ML-r2SCAN+rVV10 gives amorphous Ge13Sb25S62 (at.%) (remark: a learned potential made the glass) an elastic modulus of 17.5 GPa.

ML-DFT-r2SCAN gives the rhodium–zinc anti-site defect pair in ZnRh [Cmmm] (charge: 0) a formation energy of a close antisite pair of 1.12 eV.

ML-DFT-r2SCAN gives Ca4Sb2Te [I-42d] a r2SCAN-BTE orientationally averaged lattice thermal conductivity at 300 K in the isotopically pure limit of 1.69 W/m-K.

ML-r2SCAN+rVV10 predicts that Pd(111) on top of SnO2(100) (remark: this method failed a lab check) has a reversible work per unit area to separate the interface into two free surfaces of 1.37 J/m^2.

ML-r2SCAN+D3 gives amorphous Ge5As16Sb32Te18S29 (at.%) (remark: a learned potential made the glass) an energy of formation of -0.06 eV atom⁻¹.

ML-DFT-PBEsol gives the (110) face of Ta5S8 [P-1] a surface energy per unit area of 0.60 J/m^2.

ML-DFT-r2SCAN predicts that InSnSiP [Pnma] has an ε_inf of 13.2.

ML-DFT-HSE06 gives the (001) surface of MgGaAlTe4 [P4/nbm] (from the bulk band edges) an ionization potential (IP) of 5.86 eV.